{"compound": "ordered In0.875Ga0.125Sb", "space_group": "F-43m", "system": "for T = 300 K", "method": "ML-r²SCAN+rVV10", "isotopically pure lattice thermal conductivity [W/(m K)]": 11.4}
{"compound": "GeLi4SiTe8Zn2", "space_group": "P-421m", "system": "temperature: 300", "method": "ML-r²SCAN+rVV10", "mean κ_lat at 300 K with no phonon–isotope scattering (r2SCAN phonon BTE) [W/(m K)]": 3.7}
{"compound": "CuGa3P2S2", "space_group": "Pm", "system": "for T = 300 K", "method": "ML-DFT (r2SCAN)", "isotopically pure lattice thermal conductivity [W/(m K)]": 12.2}
{"compound": "AlAsIn2Te3", "space_group": "P1", "system": "temperature: 300", "method": "ML-r²SCAN+rVV10", "mean κ_lat at 300 K with no phonon–isotope scattering (r2SCAN phonon BTE) [W/(m K)]": 4.2}
{"compound": "Al2O6Zn3", "space_group": "R3m", "method": "ML-DFT (r2SCAN)", "mean κ_lat at 300 K with no phonon–isotope scattering (r2SCAN phonon BTE) [W/(m K)]": 15.3}
{"compound": "Si7AuC6", "space_group": "P-4m2", "method": "ML-r²SCAN+rVV10", "mean κ_lat at 300 K with no phonon–isotope scattering (r2SCAN phonon BTE) [W/(m K)]": 44}
{"compound": "NiMoO3", "space_group": "R3c", "method": "ML-DFT (r2SCAN)", "mean κ_lat at 300 K with no phonon–isotope scattering (r2SCAN phonon BTE) [W/(m K)]": 13.0}
{"compound": "FeSbTa", "space_group": "F-43m", "system": "for T = 300 K", "method": "ML-DFT (r2SCAN)", "isotopically pure lattice thermal conductivity [W/(m K)]": 30.8}
{"compound": "As2P7Zn2", "space_group": "Pca21", "system": "for T = 300 K", "method": "ML-DFT (r2SCAN)", "isotopically pure lattice thermal conductivity [W/(m K)]": 5.6}
{"compound": "Cd4S17SeTl6Zn9", "space_group": "P-1", "system": "for T = 300 K", "method": "ML-r²SCAN+rVV10", "isotopically pure lattice thermal conductivity [W/(m K)]": 0.58}
{"compound": "AuF5Mg", "space_group": "P-1", "system": "for T = 300 K", "method": "ML-DFT (r2SCAN)", "isotopically pure lattice thermal conductivity [W/(m K)]": 3.7}
{"compound": "K2Li3SiClO8", "space_group": "P21", "system": "at 300 K", "method": "ML-DFT (r2SCAN)", "isotopically pure lattice thermal conductivity [W/(m K)]": 1.29}
{"compound": "MnPS3", "space_group": "C2/m", "method": "ML-DFT (r2SCAN)", "mean κ_lat at 300 K with no phonon–isotope scattering (r2SCAN phonon BTE) [W/(m K)]": 5.0}
{"compound": "Na2S3Sn", "space_group": "C2/m", "method": "ML-DFT (r2SCAN)", "mean κ_lat at 300 K with no phonon–isotope scattering (r2SCAN phonon BTE) [W/(m K)]": 2.13}
{"compound": "HfMg5N6Ti", "space_group": "P21", "system": "for T = 300 K", "method": "ML-DFT (r2SCAN)", "isotopically pure lattice thermal conductivity [W/(m K)]": 16.4}
{"compound": "MgS4Y2", "space_group": "Cmcm", "method": "ML-r²SCAN+rVV10", "mean κ_lat at 300 K with no phonon–isotope scattering (r2SCAN phonon BTE) [W/(m K)]": 2.93}
{"compound": "In2S4Te", "space_group": "I4/m", "system": "for T = 300 K", "method": "ML-DFT (r2SCAN)", "isotopically pure lattice thermal conductivity [W/(m K)]": 4.0}
{"compound": "ScSe2Tl", "space_group": "R-3m", "system": "for T = 300 K", "method": "ML-r²SCAN+rVV10", "isotopically pure lattice thermal conductivity [W/(m K)]": 1.73}
{"compound": "Cs8GaGe3Pb4", "space_group": "P2/c", "system": "for T = 300 K", "method": "ML-DFT (r2SCAN)", "isotopically pure lattice thermal conductivity [W/(m K)]": 0.240}
{"compound": "B6CaO12Sr2", "space_group": "Cm", "system": "temperature: 300", "method": "ML-DFT (r2SCAN)", "mean κ_lat at 300 K with no phonon–isotope scattering (r2SCAN phonon BTE) [W/(m K)]": 2.13}
{"compound": "BeScInSiO6", "space_group": "P21/c", "method": "ML-DFT (r2SCAN)", "mean κ_lat at 300 K with no phonon–isotope scattering (r2SCAN phonon BTE) [W/(m K)]": 7.1}
{"compound": "LiO6ReSr2", "space_group": "Fm-3m", "system": "for T = 300 K", "method": "ML-DFT (r2SCAN)", "isotopically pure lattice thermal conductivity [W/(m K)]": 2.25}
{"compound": "B8CaO16Sr3", "space_group": "P4/nbm", "system": "for T = 300 K", "method": "ML-DFT (r2SCAN)", "isotopically pure lattice thermal conductivity [W/(m K)]": 3.6}
{"compound": "HgSSeZn", "space_group": "R3m", "system": "for T = 300 K", "method": "ML-DFT (r2SCAN)", "isotopically pure lattice thermal conductivity [W/(m K)]": 1.74}
{"compound": "BeLi2Se4Si", "space_group": "P-1", "system": "for T = 300 K", "method": "ML-DFT (r2SCAN)", "isotopically pure lattice thermal conductivity [W/(m K)]": 5.8}
{"compound": "F9Mg2Tl3Zn", "space_group": "P-3m1", "system": "for T = 300 K", "method": "ML-DFT (r2SCAN)", "isotopically pure lattice thermal conductivity [W/(m K)]": 1.41}
{"compound": "Cu6S5Se5W2", "space_group": "P-3", "system": "for T = 300 K", "method": "ML-r²SCAN+rVV10", "isotopically pure lattice thermal conductivity [W/(m K)]": 3.5}
{"compound": "Y3SbSe3", "space_group": "I4132", "system": "at 300 K", "method": "ML-DFT (r2SCAN)", "isotopically pure lattice thermal conductivity [W/(m K)]": 3.5}
{"compound": "AcCuP2Zn", "space_group": "P3m1", "system": "for T = 300 K", "method": "ML-DFT (r2SCAN)", "isotopically pure lattice thermal conductivity [W/(m K)]": 3.8}
{"compound": "KAlS2", "space_group": "C2/c", "system": "temperature: 300", "method": "ML-DFT (r2SCAN)", "mean κ_lat at 300 K with no phonon–isotope scattering (r2SCAN phonon BTE) [W/(m K)]": 1.75}
{"compound": "Cl6Cs2Zr", "space_group": "P3m1", "system": "for T = 300 K", "method": "ML-r²SCAN+rVV10", "isotopically pure lattice thermal conductivity [W/(m K)]": 0.52}
{"compound": "BeBi2Te4", "space_group": "C2/m", "system": "for T = 300 K", "method": "ML-r²SCAN+rVV10", "isotopically pure lattice thermal conductivity [W/(m K)]": 1.20}